Within ML-HSE06 with spin–orbit coupling, the InxGa1−xP (x = 0.6875)/AlxGa1−xAs (x = 0.0625) heterojunction (substrate: In0.375Ga0.625As(001)) is found to have an estimated band gap E_g of the second layer of 0.9 eV.
Within ML-HSE06 with spin–orbit coupling, the ZnxMg1−xSe (x = 0.25)/AlAs1−xSbx (x = 0.1875) heterojunction (substrate: InP(110)) is found to have an estimated band gap E_g of the second layer of 1.6 eV.
Within ML-HSE06 with spin–orbit coupling, the InxAl1−xP (x = 0.6875)/Hg0.6875Mg0.3125S0.6875Se0.3125 heterojunction (substrate: InP(001)) is found to have an estimated band gap E_g of the second layer of 1.1 eV.
Within ML-HSE06 with spin–orbit coupling, the Si1−xGex (x = 0.75)/Si1−xSnx (x = 0.625) heterojunction (substrate: Ge(110)) is found to have an estimated band gap E_g of the second layer of 0.37 eV.
Within ML-HSE06 with spin–orbit coupling, In0.8125Ga0.1875As0.9375Sb0.0625/Al0.5Ga0.5Sb on In0.43Ga0.57As(001) is found to have an estimated band gap E_g of the second layer of 0.9 eV.
the InxAl1−xAs (x = 0.4375)/AlAs1−xSbx (x = 0.5) heterojunction (substrate: InP(110)) was studied in ML-HSE06 with spin–orbit coupling, where its estimated band gap E_g of the second layer equals 1.5 eV.
the GaAs1−xPx (x = 0.125)/Si1−xGex (x = 0.5) heterojunction (substrate: AlAs0.8125Sb0.1875(001)) was studied in ML-HSE06 with spin–orbit coupling, where its estimated band gap E_g of the second layer equals 0.63 eV.
the GaAs1−xPx (x = 0.125)/Hg0.3125Zn0.6875S0.6875Se0.3125 heterojunction (substrate: GaAs(001)) was studied in ML-HSE06 with spin–orbit coupling, where its estimated band gap E_g of the second layer equals 1.8 eV.
In0.25Ga0.75As0.0625P0.9375/InP on GaP(001) was studied in ML-HSE06 with spin–orbit coupling, where its estimated band gap E_g of the second layer equals 1.2 eV.
the AlxGa1−xSb (x = 0.4375)/InxGa1−xP (x = 0.9375) heterojunction (substrate: InP(001)) was studied in ML-HSE06 with spin–orbit coupling, where its estimated band gap E_g of the second layer equals 1.4 eV.
Within ML-HSE06 with spin–orbit coupling, the CdxZn1−xO (x = 0.125)/GaN heterojunction (substrate: AlN(0001)) is found to have an estimated band gap E_g of the second layer of 2.9 eV.
Within ML-HSE06 with spin–orbit coupling, the InxGa1−xAs (x = 0.6875)/In0.4375Al0.5Ga0.0625As0.6875P0.3125 heterojunction (substrate: In0.5Al0.5P(001)) is found to have an estimated band gap E_g of the second layer of 1.8 eV.